Learned estimates of DFT results for real and hypothetical materials.

Task: estimate the ML-r2SCAN+rVV10 result for amorphous (ZnO)$_{0.671}$(Ga$_{2}$O$_{3}$)$_{0.266}$(SnO$_{2}$)$_{0.063}$ (remark: a learned potential made the glass).
Answer: formation energy -1.78 eV/atom